Machine-learning estimates for materials that may not exist (not first-principles results)

compound & space group & functional & C$_{abs}$/V of a small sphere in water (400–700 nm) [μm²/μm³] \\
\hline
Ta$_{4}$OsC$_{3}$ & P6$_{3}$/mmc & ML-DFT-r2SCAN & 11.7 \\
HfTiPdAg & P4mm & ML-DFT-r2SCAN & 14.3 \\
Zn$_{3}$Cu$_{4}$Al$_{2}$ & Cmce & ML-DFT-r2SCAN & 14.3 \\
Sr$_{3}$PdCu & P2$_{1}$/m & ML-DFT-r2SCAN & 36.2 \\
La$_{2}$MgPt$_{4}$Bi$_{3}$ & P$\bar{4}$m2 & ML-DFT-r2SCAN & 16.2 \\
La$_{2}$Ti$_{9}$Ni$_{5}$Sn$_{5}$ & I4/mmm & ML-DFT-r2SCAN & 13.8 \\
HfCu2Ag & Fm-3m & ML-DFT-r2SCAN & 23.0 \\
MgIn$_{6}$Sn & P$\bar{3}$ & ML-DFT-r2SCAN & 4.29 \\
La$_{2}$Al$_{5}$Pb & Cmcm & ML-DFT-r2SCAN & 12.3 \\
La$_{2}$SrIr$_{3}$P$_{4}$ & P$\bar{4}$m2 & ML-DFT-r2SCAN & 16.0 \\
CaBi(InO3)2 & C2/c & ML-DFT-r2SCAN & 4.38 \\
YPt$_{2}$CdSi$_{2}$ & P$\bar{3}$m1 & ML-DFT-r2SCAN & 23.2 \\
WCrZnAl & F$\bar{4}$3m & ML-DFT-r2SCAN & 9.4 \\
Pd$_{13}$Cu$_{3}$ & Cmc2$_{1}$ & ML-DFT-r2SCAN & 16.4 \\
Pu$_{6}$Te$_{2}$O & Cmmm & ML-r2SCAN+rVV10 & 18.2 \\
Pt$_{12}$Al$_{3}$Sb & P4/mmm & ML-DFT-r2SCAN & 8.80 \\
SrNbO3 & I4/mcm & ML-DFT-r2SCAN & 15.0 \\
Mn$_{3}$C$_{2}$As & P6$_{3}$/mmc & ML-DFT-r2SCAN & 13.3 \\
W2InSi & P63/mmc & ML-DFT-r2SCAN & 11.2 \\
Ni9Ir2Pt & P4/mmm & ML-DFT-r2SCAN & 12.0 \\
Co$_{15}$Bi & P3m1 & ML-DFT-r2SCAN & 13.0 \\
TiMoSe$_{4}$ & P$\bar{6}$m2 & ML-r2SCAN+rVV10 & 7.45 \\
Pd$_{2}$AgSi$_{4}$ & R$\bar{3}$m & ML-DFT-r2SCAN & 17.3 \\
CaPt$_{2}$Si$_{3}$ & C2/m & ML-DFT-r2SCAN & 17.6 \\
Cu$_{2}$BiTe$_{3}$ & Cmc2$_{1}$ & ML-DFT-r2SCAN & 11.9 \\
AgGa$_{8}$Al$_{2}$ & P$\bar{1}$ & ML-DFT-r2SCAN & 4.15 \\
Hf$_{4}$Sc$_{4}$SbPSe$_{6}$S & P2/m & ML-DFT-r2SCAN & 18.0 \\
Ca$_{8}$Zn$_{3}$InAg$_{16}$Sn$_{12}$ & P1 & ML-DFT-r2SCAN & 17.0 \\
ScNbAs & Pnma & ML-DFT-r2SCAN & 13.4 \\
ZnScMg & I4mm & ML-DFT-r2SCAN & 18.7 \\
Sc$_{3}$RhGa$_{3}$Si$_{2}$ & P$\bar{6}$2m & ML-DFT-r2SCAN & 9.5 \\
Sr$_{6}$Ca$_{6}$Si$_{8}$Ag$_{3}$Au$_{12}$ & R$\bar{3}$m & ML-DFT-r2SCAN & 20.7 \\